{"formula": "BiCa2SbO6", "sg": "#14", "case": "at 300 K", "xc": "ML-DFT (r2SCAN)", "isotopically pure κph [W/mK]": 2.8}
{"formula": "Hf3GeC (110) surface", "sg": "#221", "xc": "ML-DFT (r2SCAN)", "surface formation energy [J m-2]": 1.7}